compound  space group  case  theory  remark  (+/0) defect level above the top of the valence band [eV]
MgTe  P63/mmc  Sm on Mg's site  ML-HSE06 hybrid DFT  further charges may be stable; 4f levels left out  1.50